Estimates, from a fitted model

compound | ML-estimated thermal conductivity [W m⁻¹ K⁻¹]
TbNdO3: 2.02
Tb2TaP2PbS4: 3.51
YbCuSb: 2.59
AsKS2: 1.51
OsBr4: 1.41
Sr4Re3S4O11: 2.63
V2.55Nb0.45S4: 2.80
Sm3O4: 2.94